Estimates, from a fitted model

Columns: ML-estimated band gap [eV]; ML-estimated formation enthalpy [eV/atom]; ML-estimated melting point [K]; ML-estimated thermal conductivity [W/(m K)]; ML-estimated Debye temperature [kelvins]
F2 H4 Hg1 O2 | 4.59 -1.2 438 1.1 214
Ni2.7Mn0.3O2 | 1.71 -1.0 1519 13 418
Ag2Ga1.94Sc0.06SnS6 | 2.28 -0.63 1070 0.70 229
Cd0.17Hg0.83Se | 0.54 -0.30 1043 0.78 153
Cu0.1Ag1.9S | 1.20 -0.12 1030 0.30 154
Rb2Sn0.91In0.09I5.93 | 1.27 -1.0 674 0.40 101
SrCdSi0.6Sn0.4Se4 | 2.46 -1.1 1215 0.60 201
Li3YC3O9 | 6.73 -2.3 1038 2.3 490
Cu0.95Ni0.05In2S4 | 1.14 -0.65 1182 2.0 255
Al0.4In1.6Te3 | 1.22 -0.50 971 0.65 161
monoclinic As4 Fe6 H17 O27 (No. 15) | 2.61 -1.3 807 3.4 458
As2 Ba1 F13 H1 | 7.59 -2.6 437 1.2 211
Ba1.812H2.618O0.2Br0.8 | 3.07 -1.2 1103 1.6 222
N2 Ni1 V1 | 0.25 -0.54 1666 19 582
HC4SI3 | 2.13 0.25 555 1.6 150
Cu0.01Ni0.99Cl2 | 3.37 -1.0 972 4.1 226